# ML estimates for materials that may not exist

ML-r2SCAN+rVV10 run on InGaSb2(100) (P-4m2) [zincblende (110)]/HgCdTe2(001) (P-4m2) [zincblende (100)] (remark: this method failed a lab check) finished: work of separation W_sep = 0.39 J/m^2
ML-r2SCAN+rVV10 run on AlPO4(10-10) (P3121)/PbSe(110) (Fm-3m) (remark: this method failed a lab check) finished: work of separation W_sep = 0.44 J/m^2
ML-r2SCAN+rVV10 run on Fm-3m SrCl2(111) on F-43m TaRuSb(110) (remark: this method failed a lab check) finished: work of separation W_sep = 0.70 J/m^2
ML-r2SCAN+rVV10 run on Fm-3m Ag(100) on P42/mnm SnO2(100), fit 3 (remark: this method failed a lab check) finished: work of separation W_sep = 1.04 J/m^2
ML-r2SCAN+rVV10 run on Bi2O2S(011) (Pnnm)/AlSb(110) (F-43m) (remark: this method failed a lab check) finished: work of separation W_sep = 0.80 J/m^2
ML-r2SCAN+rVV10 run on PbTe(100) (Fm-3m)/TiN(100) (Fm-3m) (remark: this method failed a lab check) finished: work of separation W_sep = 0.71 J/m^2
ML-r2SCAN+rVV10 run on CaPtF6(01-12) (R-3)/PbSe(111) (Fm-3m) (remark: this method failed a lab check) finished: work of separation W_sep = 0.30 J/m^2
ML-r2SCAN+rVV10 run on PbTiO3(210) (P4mm)/Mo(111) (Im-3m) (remark: this method failed a lab check) finished: work of separation W_sep = 2.53 J/m^2
ML-r2SCAN+rVV10 run on F-43m BeS(100) on I-42d CuAlS2(110) (remark: this method failed a lab check) finished: work of separation W_sep = 0.97 J/m^2
ML-r2SCAN+rVV10 run on InGaP2(001) (P-4m2) [zincblende (100)]/SrF2(110) (Fm-3m), coincidence cell 2 (remark: this method failed a lab check) finished: work of separation W_sep = 0.61 J/m^2
ML-r2SCAN+rVV10 run on KF(100) (Fm-3m)/Rb2P3(011) (Fmmm) (remark: this method failed a lab check) finished: work of separation W_sep = 0.23 J/m^2
ML-r2SCAN+rVV10 run on P21/c HfO2(10-1) on Cmc21 Ge2N2O(110) (remark: this method failed a lab check) finished: work of separation W_sep = 2.23 J/m^2
ML-r2SCAN+rVV10 run on BeSe(110) (F-43m)/WSe2(0001) (P63/mmc) (remark: this method failed a lab check) finished: work of separation W_sep = 0.25 J/m^2
ML-r2SCAN+rVV10 run on MgS(100) (Fm-3m)/Ca3BN3(110) (P4/mmm) (remark: this method failed a lab check) finished: work of separation W_sep = 0.83 J/m^2
ML-r2SCAN+rVV10 run on Pm-3m SrTiO3(110) on P-3m1 SrZn2As2(10-11) (remark: this method failed a lab check) finished: work of separation W_sep = 0.65 J/m^2
ML-r2SCAN+rVV10 run on LaNi2(111) (Fd-3m)/CuInS2(110) (I-42d) (remark: this method failed a lab check) finished: work of separation W_sep = 2.33 J/m^2